Estimated by a model fitted to DFT

When vanadium hopping between interstitial positions in 4H-carborundum (singly positive) is calculated with ML-predicted r2SCAN, the migration barrier is 3.01 eV.
When Cr(i) [+2] in tetragonal ZrO2 is calculated with estimated r2SCAN, the long-range migration barrier is 2.29 eV.
We ran ML-estimated r2SCAN on interstitially diffusing Cd in the 0 charge state in HfO2 in P21/c (monoclinic) and found that its migration barrier is 2.19 eV.